| Formula | Space group | Case | Functional | Remark | Result |
|---|---|---|---|---|---|
| body-centered cubic Na(110)/tetragonal TlInTe2(211) stack, lattice match 4 | - | - | ML-r2SCAN+rVV10 with HSE06 band edges | this method failed a lab check | electron injection barrier -0.1 eV |
| Ir2Ni3Si | P6_3/mmc | (10-12) slab | ML-r²SCAN | - | vacuum work function 4.9 eV |
| BaLaO2I | P2_1/m | - | ML-r2SCAN+rVV10 | - | effective mass of electrons 0.7 mₑ |
| SrZr(AsO4)2 | P-1 | calculated at 300 K | ML-r²SCAN | - | lattice thermal conductivity κl in the absence of isotopic disorder 1.9 W/(m·K) |
| CaGa2SnN4 | I-42m | N vacancy diffusion, ion charge: -3, path: the easiest | ML-HSE06 on a learned potential's paths | - | activation energy for migration 1.1 eV |
| cubic HfN(100)/tetragonal GeO2(100) stack | - | - | ML-r2SCAN+rVV10 with HSE06 band edges | this method failed a lab check | electron injection barrier -0.1 eV |
| LaSnOSe2 | P4/nmm | - | ML-r²SCAN | - | compression modulus 49 GPa |
| VS2Cl2 | P-1 | (110) slab | ML-r2SCAN+D4 | - | ionization energy 6.1 eV |